In place of calculations or measurements, all entries below give a machine-learned model's estimate of what the named method would yield. Some random noise has been added.

The ML-r2SCAN data give the dopant segregation energy (positive if the dopant prefers the semiconductor interior to every interface site) for the Ti interstitial at an interface site in the Zn/Si(111) stack (remark: an idealized interface) as -1.50 eV.
Result for Y occupying one Ge site directly beside the Cr_Ge substitutional defect in SiGe, ordered as zinc blende (the real alloy is random) (remark: all defects neutral), ML-HSE06 level, binding energy: 1.3 eV.
For the first-neighbour pair formed by Ni substituting for W and the Au-on-W substitution in monolayer WSe2, the ML-HSE06 pair binding strength (energy by which the neutral pair lies below its separate neutral constituents) is 1.73 eV.
The ML-HSE06 stepwise interstitial binding energy for the complex formed when an extra Li atom between lattice sites joins the vacancy-centred Te4V cluster in Si (Fd-3m) (remark: all defects neutral) is 0.5 eV.
Turning to the Na_i defect at the buried interface of Au (fcc)-covered SiGe(001) (remark: an idealized interface), the ML-r2SCAN dopant segregation energy (positive if the dopant prefers the semiconductor interior to every interface site) amounts to about -2.6 eV.
Using ML-HSE06, we find that the neutral-pair binding energy (positive when the pair is more stable than its separate neutral parts) for Br occupying one Ge site and one F atom in place of a host Ge atom side by side in SiGe (F-43m) is about 2.59 eV.
